Surrogate-model predictions

Task: estimate the ML-estimated DFT-HSE06 result for Hf on Al's site next to interstitial Na in alpha-Al2O3 (R-3c) (remark: shallow levels aren't counted).
Answer: acceptor ionization energy (0/-) 7.51 eV

Task: estimate the estimated DFT-r2SCAN result for interstitial hydrogen (H_i) diffusion in α-quartz silica (P3_221) (+1 charge state).
Answer: migration barrier 0.51 eV

Q: What does estimated DFT-HSE06 give for a pair made of chlorine on the carbon site and chlorine on the carbon site (Cl_C–Cl_C) in 4H-silicon carbide (P6_3mc)?
A: The pairing energy for Cl_C (q = +3) + Cl_C (q = +3) -> (Cl_C-Cl_C) (q = +6) (energy cost of separating the pair) is -3.21 eV.

Q: What does surrogate DFT-HSE06 give for a vacancy of Ga next to interstitial O in β-Ga2O3 (C2/m) (remark: shallow levels aren't counted)?
A: The Ec − ε(2+/+) is 3.14 eV.

Q: What does surrogate DFT-HSE06 give for a pair made of yttrium on the hafnium site and sulfur on the oxygen site (Y_Hf–S_O) in monoclinic hafnium oxide (P2_1/c) (remark: shallow levels aren't counted)?
A: The ε(+/-) − Ev is 2.29 eV.

Task: estimate the estimated DFT-r2SCAN result for Pt migration by the interstitial mechanism in In2O3 (Ia-3) (bixbyite, charge 0).
Answer: migration barrier 1.39 eV

Task: estimate the estimated DFT-HSE06 result for La on Al's site next to Li on Al's site in wurtzite AlN (P63mc).
Answer: pairing energy for La_Al (q = 0) + Li_Al (q = 0) -> (La_Al-Li_Al) (q = 0) (energy cost of separating the pair) 0.86 eV

Task: estimate the ML-DFT-HSE06 result for Cl on O's site next to interstitial Cu in ZrSiO4 (I41/amd).
Answer: pairing energy for EF at midgap (energy cost of separating the pair) 0.03 eV